Within ML-HSE06, a bromine dopant on an oxygen site (Br_O) in CP2O7 (I-4m2) (remark: further charges may be stable) is found to have a transition level above valence band (0/-1) of 4.4 eV.
Within ML-HSE06, Sm on Th's site in Na9Li2Th6AgSe18 (P1) (remark: further charges may be stable; 4f levels left out) is found to have a transition level above valence band (0/-1) of 0.3 eV.
A magnesium dopant on an yttrium site (Mg_Y) in YB3O6 (Ibam) was studied in ML-HSE06 (remark: further charges may be stable), where its transition level above valence band (0/-1) equals 0.7 eV.
A copper dopant on an iron site (Cu_Fe) in ReO3-type FeF3 (Pm-3m) was studied in ML-r²SCAN with HSE06 band edges (remark: further charges may be stable), where its transition level above valence band (0/-1) equals 3.5 eV.
As vacancy in PtSi3As2 (P1) was studied in ML-r²SCAN with HSE06 band edges (remark: further charges may be stable), where its transition level above valence band (0/-1) equals 0.4 eV.
A nitrogen dopant on an oxygen site (N_O) in orthorhombic perovskite CoYO3 was studied in ML-r²SCAN with HSE06 band edges (remark: further charges may be stable), where its transition level above valence band (0/-1) equals 2.5 eV.
A bromine dopant on a sulfur site (Br_S) in CaSiAs2S6 (P21/c) was studied in ML-r²SCAN+rVV10 with HSE06 band edges (remark: further charges may be stable), where its transition level above valence band (0/-1) equals 2.0 eV.
Within ML-DD-RSH-CAM, interstitial hydrogen (H_i) in Ti2In2O7 (C2/m) (remark: further charges may be stable) is found to have a transition level above valence band (0/-1) of 5.6 eV.
N on O's site in Ca2WO4 (P-1) was studied in ML-r²SCAN with HSE06 band edges (remark: further charges may be stable), where its transition level above valence band (0/-1) equals 0.6 eV.
A lithium dopant on a zinc site (Li_Zn) in Zn3CaO4 (Pmn21) was studied in ML-r²SCAN with HSE06 band edges (remark: further charges may be stable), where its transition level above valence band (0/-1) equals 0.8 eV.
Within ML-r²SCAN+rVV10 with HSE06 band edges, Se on Sb's site in Sr2MgBiSb (Cmc21) (remark: further charges may be stable) is found to have a transition level above valence band (0/-1) of 1.3 eV.
Within ML-HSE06, Nb on W's site in BaGeWO6 (P21) (remark: further charges may be stable) is found to have a transition level above valence band (0/-1) of 1.2 eV.
Within ML-r²SCAN with HSE06 band edges, a hydrogen self-interstitial (H_i) in P3H10C3SBr (P-1) (remark: further charges may be stable) is found to have a transition level above valence band (0/-1) of 2.7 eV.
Cr on Te's site in CaTe2O5 (P21/c) was studied in ML-r²SCAN with HSE06 band edges (remark: further charges may be stable), where its transition level above valence band (0/-1) equals 2.5 eV.
An oxygen self-interstitial (O_i) in GaTlO3 (Pnma) was studied in ML-HSE06 (remark: further charges may be stable), where its transition level above valence band (0/-1) equals 2.0 eV.
Within ML-HSE06, a manganese dopant on a potassium site (Mn_K) in UCaK2Se4 (P2/m) (remark: further charges may be stable) is found to have a transition level above valence band (0/-1) of 2.2 eV.
Within ML-DD-RSH-CAM, a missing oxygen atom (V_O) in Bi2SrO4 (I41/a) (remark: further charges may be stable) is found to have a transition level above valence band (0/-1) of 4.0 eV.
Within ML-HSE06, antisite gallium on the strontium sublattice (Ga_Sr) in Ga2SrS4 (Fddd) (remark: further charges may be stable) is found to have a transition level above valence band (0/-1) of 1.6 eV.
Within ML-r²SCAN+rVV10 with HSE06 band edges, a palladium dopant on a magnesium site (Pd_Mg) in ordered Mg0.75Cd0.25Te (P-4m2) (remark: further charges may be stable) is found to have a transition level above valence band (0/-1) of 1.4 eV.
An oxygen dopant on a fluorine site (O_F) in Zn3Sr2BaF12 (R-3) was studied in ML-HSE06 (remark: further charges may be stable), where its transition level above valence band (0/-1) equals 3.0 eV.
A nitrogen dopant on a sulfur site (N_S) in InCuSiS4 (I-4) was studied in ML-r²SCAN with HSE06 band edges (remark: further charges may be stable), where its transition level above valence band (0/-1) equals 1.2 eV.
B on Se's site in Ag2CdGeSe4 (I-42m) was studied in ML-r²SCAN with HSE06 band edges (remark: further charges may be stable), where its transition level above valence band (0/-1) equals 0.6 eV.
Within ML-HSE06, an iodine dopant on an oxygen site (I_O) in Ti3Y4O12 (R-3) (remark: further charges may be stable) is found to have a transition level above valence band (0/-1) of 4.2 eV.
Within ML-r²SCAN with HSE06 band edges, a titanium dopant on a zirconium site (Ti_Zr) in Zr7Ba2O16 (R-3) (remark: further charges may be stable) is found to have a transition level above valence band (0/-1) of 4.4 eV.
Sn on Sb's site in TiCoSb (F-43m) was studied in ML-r²SCAN with HSE06 band edges (remark: further charges may be stable), where its transition level above valence band (0/-1) equals 0.1 eV.
Within ML-HSE06, antisite tellurium on the zinc sublattice (Te_Zn) in ordered Zn0.75Cd0.25Te (I-42m) (remark: further charges may be stable) is found to have a transition level above valence band (0/-1) of 1.4 eV.
Within ML-HSE06, Gd on Ce's site in Li8CeMgCd3Se10 (Pm) (remark: further charges may be stable; 4f levels left out) is found to have a transition level above valence band (0/-1) of 0.4 eV.
Within ML-r²SCAN with HSE06 band edges, C on B's site in BeSiB2P4 (I-4) (remark: further charges may be stable) is found to have a transition level above valence band (0/-1) of 1.8 eV.
Within ML-HSE06, F on O's site in La2Pd2O5 (P42/m) (remark: further charges may be stable) is found to have a transition level above valence band (0/-1) of 2.3 eV.
Within ML-r²SCAN with HSE06 band edges, a zirconium dopant on an yttrium site (Zr_Y) in Zn3YAs3 (P63/mmc) (remark: further charges may be stable) is found to have a transition level above valence band (0/-1) of 0.7 eV.
Na vacancy in Tl2NaErCl6 (Fm-3m) was studied in ML-r²SCAN+rVV10 with HSE06 band edges (remark: further charges may be stable; 4f levels left out), where its transition level above valence band (0/-1) equals 1.1 eV.
Within ML-r²SCAN with HSE06 band edges, an aluminum dopant on a tellurium site (Al_Te) in RuSbTe (P21/c) (remark: further charges may be stable) is found to have a transition level above valence band (0/-1) of 0.0 eV.